{"compound": "Al2BaGe2O8 feldspar", "method": "ML-DFT (r2SCAN)", "mean electron effective mass [m_e]": 0.46}
{"compound": "CsErIn6Mg4S12Te3", "space_group": "P-1, triclinic", "method": "ML-r2SCAN, over all directions", "mean electron effective mass [m_e]": 0.33}
{"compound": "K2SnCl4·H2O", "space_group": "Pnma, orthorhombic", "method": "ML-DFT (r2SCAN)", "mean electron effective mass [m_e]": 1.38}
{"compound": "NaCe2TaO6", "space_group": "P21/c", "method": "ML-r2SCAN+U", "mean electron effective mass [m_e]": 11.8}
{"compound": "As2Co6O24P4Ra3", "space_group": "P3, trigonal", "method": "ML-r2SCAN+U", "mean electron effective mass [m_e]": 1.43}
{"compound": "Li4NiPtO6", "space_group": "R-3", "method": "ML-r2SCAN+U", "mean electron effective mass [m_e]": 4.2}
{"compound": "BiRbSSe", "space_group": "R3m, rhombohedral", "method": "ML-r2SCAN+rVV10", "mean electron effective mass [m_e]": 0.264}
{"compound": "Y2Sr2Se5", "space_group": "C2/m", "method": "ML-r2SCAN+rVV10", "mean electron effective mass [m_e]": 0.52}
{"compound": "MoO7ReTl", "space_group": "Cmc2_1, orthorhombic", "method": "ML-r2SCAN+U", "mean electron effective mass [m_e]": 3.3}
{"compound": "CaGe3Se6", "space_group": "R3, rhombohedral", "method": "ML-DFT (r2SCAN)", "mean electron effective mass [m_e]": 0.43}
{"compound": "BiGaOTe2", "space_group": "P-1, triclinic", "method": "ML-HSE06 with spin-orbit coupling where it matters", "mean electron effective mass [m_e]": 0.28}
{"compound": "BGa2O12Sb2Sr3", "space_group": "R3, rhombohedral", "method": "ML-r2SCAN+U", "mean electron effective mass [m_e]": 0.75}